Source of all values: a machine-learned model estimating the named method's output, not calculations or measurements. Some random noise has been added.

At the ML-estimated r2SCAN level, the interfacial segregation energy for Pt at an interstitial site at the interface between Ru2Si and Ge(110) (remark: an idealized interface) is -2.23 eV.
As for an extra Ti atom between lattice sites at the interface of Ge(110) with an overlayer of Sb (remark: an idealized interface), the interfacial segregation energy with ML-estimated r2SCAN comes out at -1.09 eV.
The ML-estimated r2SCAN prediction for the bulk-to-interface segregation energy of the Ti/Si(110) interface with interstitial W (remark: an idealized interface) is -3.1 eV.
This section concerns a layer of NiAl(110) on a substrate of B-ended ZrB2(0001) (aluminium diboride structure) with Cl at an areal density of 13.8 nm^-2 sandwiched between them (remark: not checked against measurements), whose work of separation (relaxed separated slabs minus the joined interface, per unit area, with the impurity on its preferred side) in ML-estimated r2SCAN is 1.1 J/m2.
The binding energy (cost of moving the two defects far apart, all species neutral) that ML-estimated HSE06 assigns to Pd at a site normally held by Ge paired with interstitial Cu at nearest-neighbour distance in Ge (Fd-3m) is about 1.38 eV.
For reference, the ML-estimated HSE06 binding energy (cost of moving the two defects far apart, all species neutral) for substitutional H on the P site paired with one Ru atom in an interstitial position at nearest-neighbour distance in InP is 2.3 eV.
System: Ga at a site normally held by Mg as a nearest neighbour of Sc at a site normally held by Mg in rock-salt MgO; functional: ML-estimated HSE06; association energy (energy released on pairing, with all species neutral): about 0.3 eV.
Note that the ML-estimated r2SCAN relaxed work of adhesion for the Bi(0001)/GaN(10-10) (wurtzite structure) interface after the addition of a sheet density of 1.2e15 S atoms per cm² (remark: not checked against measurements) is 0.2 J/m2.
Within ML-estimated r2SCAN, the separation energy per unit area (after relaxation, impurity kept on the side that minimizes the energy) for the NiAl(110)/Hf-ended orthorhombic perovskite-type SrHfO3(101) junction incorporating 1.2e15 atoms/cm² of C (remark: not checked against measurements) comes to 0.62 J/m2.
Evaluating the binding energy (separated minus paired, all defects neutral) for Ca occupying one Si site next to an interstitial H atom in silicon with ML-estimated HSE06 gives 2.0 eV.
This section concerns Bi on a host lattice site sitting between the Rh film and the SiGe(001) surface (remark: an idealized interface), whose interfacial segregation energy in ML-estimated r2SCAN is -1.2 eV.
The value we adopt for the ML-estimated r2SCAN+rVV10 relaxed separation work (lower of the values for leaving the impurity on the film or on the substrate) of the Ag(111)-on-HfO2(001) (baddeleyite structure) interface carrying S impurities at 1.2e15 cm⁻² (remark: this method failed a lab check: a work of adhesion's change between two substrates) is about 0.44 J/m².
